Output of a DFT surrogate for known or invented materials (not first-principles results).

[ML-DFT-r2SCAN] LiMnTeO6 (P312), (0001) surface: surface energy = 0.37 J m⁻²
[ML-DFT-r2SCAN] Zr6C2Mg5 (01-12) (#166): surface energy = 1.39 J m⁻²
[ML-r2SCAN+rVV10] NaSb2O6 (0001) (#162): surface energy = 0.45 J m⁻²
[ML-DFT-r2SCAN] Y2Cu3Zn4 (100) (#69): surface energy = 1.36 J m⁻²